A fitted model's guesses for possibly hypothetical materials.

With ML-DFT-HSE06, we obtain for LiTeF<sub>5</sub> in Cc, monoclinic an estimated electronic band gap of 6.9 eV. With ML-DFT-HSE06, we obtain for GaTaO<sub>4</sub> in R-3m, rhombohedral an estimated electronic band gap of 5.4 eV.